Estimated by a model fitted to DFT

According to ML-r2SCAN, interstitial Cr [+3] in Cu2O (Pn-3m) (cuprite) has a diffusion barrier of 0.76 eV.

At the ML-r2SCAN level, diffusing Mo interstitials in charge state +2 in GeO2 (rutile) shows a kinetic barrier to long-range diffusion of 1.84 eV.

At the estimated r2SCAN level, W_Ni with a neighbouring V_Ni in fluorite-type NiSi2 shows a rate-limiting migration barrier of 3.3 eV.

According to ML-r2SCAN, As migration by the vacancy mechanism in Si (Fd-3m) (diamond-cubic, on Si's site, paired with a vacancy of Si, charge -2) has a migration barrier of 1.16 eV.

According to ML-r2SCAN, diffusing As interstitials, q = 0 in 4H-SiC has an activation energy for migration of 1.48 eV.

According to ML-predicted r2SCAN, the +1 state of interstitial In atoms in Y3Al5O12 (garnet) has a diffusion barrier of 0.73 eV.

According to ML-r2SCAN, Ba_C bound to a nearest-neighbour C vacancy in rock-salt TaC has a migration barrier of 5.56 eV.

At the ML-DFT (r2SCAN) level, migration of the vanadium interstitial in monoclinic gallium(III) oxide (C2/m, no. 12) (β-phase, +5 charge state) shows a migration barrier of 1.11 eV.

According to ML-r2SCAN, the 0 state of diffusing Si interstitials in rhombohedral LaAlO3 has a hopping barrier for long-range diffusion of 1.35 eV.

At the ML-r2SCAN level, Bi(i) carrying total charge +1 in α-quartz SiO2 shows a rate-limiting migration barrier of 0.48 eV.

At the ML-r2SCAN level, W interstitial carrying total charge +4 in MoS2 (bulk 2H) shows a diffusion barrier of 1.56 eV.

At the ML-predicted HSE06 level, Ca_Zr with a neighbouring V_Zr in the -6 charge state in ZrO2 (P21/c) (monoclinic) shows a migration enthalpy of 2.6 eV.

At the estimated r2SCAN level, Sr(B) diffusing via V(B) in the +2 charge state in BAs (F-43m) (zinc-blende) shows an energy barrier for diffusion (excluding formation) of 3.77 eV.

According to surrogate r2SCAN, B_Al bound to a nearest-neighbour Al vacancy, q = -3 in AlAs (F-43m) (zinc-blende) has a migration barrier of 2.21 eV.

According to ML-r2SCAN, Te on interstitial sites [+4] in HfO2 (monoclinic) has a migration barrier of 2.8 eV.

At the surrogate r2SCAN level, hafnium migration by the vacancy mechanism in BeO (P63mc) (wurtzite, on Be's site, paired with a vacancy of Be, charge 0) shows a migration enthalpy of 2.86 eV.

At the ML-estimated r2SCAN level, Co on interstitial sites in charge state +3 in BN (P63/mmc) (hexagonal) shows a migration enthalpy of 0.69 eV.

According to surrogate HSE06, interstitially diffusing Cr [+2] in diamond has a migration barrier of 2.33 eV.

At the ML-estimated r2SCAN level, B_Ga with a neighbouring V_Ga in charge state -2 in zinc-blende GaSb shows a migration barrier of 1.98 eV.

At the ML-predicted HSE06 level, the interstitial Cu atom carrying total charge 0 in WSe2 (P63/mmc) (bulk 2H) shows a migration energy of 0.71 eV.

At the surrogate r2SCAN level, diffusing W interstitials in the +1 charge state in zinc-blende GaP shows an activation energy for migration of 1.03 eV.

At the surrogate r2SCAN level, Zr substituting Y and migrating via a Y vacancy carrying total charge -2 in rhombohedral YOF shows a migration energy of 3.33 eV.

According to ML-estimated r2SCAN, interstitial P in the +1 charge state in α-Al2O3 has an energy barrier for diffusion (excluding formation) of 1.84 eV.

At the ML-predicted r2SCAN level, diffusing W interstitials in charge state +2 in bixbyite Sc2O3 shows a diffusion barrier of 2.35 eV.